Ru2BiO4 [Cc, #9] / ML-DFT-r2SCAN / ΔHf: -1.06 eV atom⁻¹
LuSc4TiO9 [Pnma], (010) surface / ML-DFT-r2SCAN / γ_surf: 1.46 J/m2
BP4S8 [P63/mmc, #194], (0001) slab / an ML model of the study of adsorption in HSE06 (starting from r2SCAN's structures) / H2O adsorption energy (HSE06): -0.32 eV
Mn7Al [P4/mmm] / ML-DFT-r2SCAN / ΔHf: -0.08 eV atom⁻¹
Ni5Cu10Rb15Br18Cl27 [P-3m1, #164] / ML-DFT-HSE06 / predicted Eg: 0.48 eV
ScCo2B4 [Immm] / ML-DFT-r2SCAN / ωp: 3.20 eV
Y2ScSe4 [Cmcm, #63] / ML-DFT-HSE06 / predicted Eg: 0.00 eV
ordered MgTe0.5Se0.5 [P3m1, #156] / ML-DFT-HSE06 / ε_inf: 4.64
RhZn3Rb3F12 [P1, #1] / ML-DFT-HSE06 / ε_inf: 2.28
monolayer MoSi2N4 on Pd(100) / ML-r2SCAN+rVV10 with HSE06 band edges (remark: this method failed a lab check) / n-type Schottky barrier: 0.50 eV
In2GeS3 [P-1, #2], (010) slab, from the bulk band edges / ML-DFT-HSE06 / ionization energy: 4.79 eV
Sn4La10N3 [Imma, #74] / ML-DFT-r2SCAN / predicted Eg: 0.00 eV